Crystal & Space group & System & Method & Workfunction [eV] \\
\hline
La2Ir3Al & R-3m & (0001) surface & ML-DFT-r2SCAN & 2.57 \\